Estimated by a model fitted to DFT

monoclinic ZrO2 in P21/c, Na in place of one Zr atom next to Na on the Zr site
functional: ML-predicted HSE06
remark: shallow levels aren't counted
thermodynamic -4/-6 level above the valence band: 2.56 eV

HfO2 in P21/c, diffusing N interstitials carrying total charge +1, monoclinic
functional: surrogate r2SCAN
rate-limiting migration barrier: 2.23 eV

ceria (CeO2) in Fm-3m, Fe-on-Ce substitution and Ga on the Ce sublattice side by side
functional: estimated HSE06
remark: shallow levels aren't counted
ε(+3/+2) above the valence band maximum: 0.36 eV

wurtzite GaN in P63mc, first-neighbour pair formed by the Nb-on-Ga substitution and Zr substituting for Ga
functional: ML-predicted HSE06
reaction energy gain for Nb_Ga(+1) + Zr_Ga(+1) → Nb_Ga–Zr_Ga(+2): -0.22 eV

BAs in F-43m, Hf migration by the vacancy mechanism, zinc-blende, on B's site, paired with a vacancy of B, charge -1
functional: estimated r2SCAN
migration barrier: 3.64 eV

4H-SiC in P63mc, B on the C site next to a Lu_C substitution
functional: ML-estimated HSE06
energy lowering upon pairing, B_C(0) + Lu_C(+2) → B_C–Lu_C(+2): 1.59 eV

zinc-blende GaAs in F-43m, nearest-neighbour configuration of the Mn_i defect and Si occupying one Ga site
functional: ML-predicted HSE06
binding energy (positive if they attract) (Si_Ga(+1) + Mn_i(0) → Si_Ga–Mn_i(+1)): 0.12 eV

theta-Al2O3, Ti_Al substitution paired with interstitial Ni
functional: surrogate HSE06
energy lowering upon pairing, Ti_Al(-1) + Ni_i(0) → Ti_Al–Ni_i(-1): 0.72 eV

MgO in Fm-3m, As on Mg's site next to F on O's site
functional: ML-estimated HSE06
complex binding energy for total charge +3: -0.62 eV

beta-Ga2O3 in C2/m, complex of As replacing an O atom and a Sn atom occupying a Ga site
functional: ML-HSE06
remark: shallow levels aren't counted
+1/0 thermodynamic level (from VBM): 2.04 eV

diamond-cubic Ge in Fd-3m, P at a Ge site next to a Li atom at an interstitial site
functional: estimated HSE06
binding energy (attraction positive) for P_Ge(+1) + Li_i(+1) → P_Ge–Li_i(+2): -0.38 eV

zircon-type HfSiO4, B_Hf-C_O complex
functional: ML-predicted HSE06
remark: shallow levels aren't counted
ε(-1/-2) above the valence band maximum: 4.39 eV

bixbyite Sc2O3, Sn_Sc-Na_i complex
functional: ML-HSE06
binding energy, neutral complex from neutral partners: 2.19 eV

alpha-quartz SiO2, Cu_Si-Zr_Si complex
functional: surrogate HSE06
remark: shallow levels aren't counted
ε(+1/0) referenced to the valence band edge: 0.26 eV

HfZrO4 in Pc, substitutional Sr on the Hf site with substitutional Ti on the Zr site as its nearest neighbour, an ordered alloy
functional: ML-estimated HSE06
pair binding energy for a Fermi level at the host's own trapped hole's level: 0.08 eV

quartz-type GeO2, Lu on Ge's site next to Nb on Ge's site
functional: ML-predicted HSE06
binding energy (positive if they attract) (Lu_Ge(-1) + Nb_Ge(+1) → Lu_Ge–Nb_Ge(0)): 1.03 eV

InGaZnO4 in P2/m, complex of Cd replacing an In atom and substitutional Si on the Zn sublattice, an ordered alloy
functional: ML-estimated HSE06
binding energy (Fermi level at the conduction band's bottom): 0.73 eV

zinc-blende ZnTe, Re_Zn–V_Zn complex [+1]
functional: ML-estimated r2SCAN
long-range migration barrier: 1.91 eV

bixbyite Y2O3, iodine in place of one oxygen atom next to a copper atom at an interstitial site
functional: ML-predicted HSE06
binding energy (attraction positive) for I_O(+1) + Cu_i(+1) → I_O–Cu_i(+2): 0.14 eV

c-In2O3, 1NN complex of one Nb atom in place of a host In atom with Ca on the In sublattice
functional: ML-HSE06
binding energy (positive if they attract) (Ca_In(-1) + Nb_In(+2) → Ca_In–Nb_In(+1)): 1.01 eV

diamond, B on the C sublattice in the first coordination shell of H at an interstitial site
functional: ML-predicted HSE06
remark: shallow levels aren't counted
CBM-referenced depth of ε(-1/-2): 0.25 eV

c-Si, one P atom in place of a host Si atom directly beside the Si interstitial
functional: ML-estimated HSE06
energy gain upon P_Si(+1) + Si_i(+2) → P_Si–Si_i(+3): -0.72 eV

bulk 2H-MoS2, Br-on-S substitution as a nearest neighbour of Ni at an interstitial site
functional: ML-estimated HSE06
binding energy (positive if they attract) (Br_S(+1) + Ni_i(0) → Br_S–Ni_i(+1)): -0.07 eV

zinc-blende InP in F-43m, K on In's site next to interstitial H
functional: ML-HSE06
energy lowering upon pairing, K_In(0) + H_i(+1) → K_In–H_i(+1): 0.93 eV